Machine-learning estimates, not calculations

formula, functional, remark, work of separation [J/m²]
tetragonal TiAl (001) on hexagonal ScB2 (0001), estimated r2SCAN+rVV10, -, 7.9
hexagonal WSe2 (0001) on orthorhombic SrZrO3 (101), estimated r2SCAN+rVV10, -, 0.48
cubic SiC2N4 (100) on MoSi2-type OsAl2 (001), estimated r2SCAN+rVV10, -, 1.25
orthorhombic Pd3S (001) on orthorhombic YAlO3 (100), estimated r2SCAN+rVV10, this method failed a lab check: work of separation, 1.1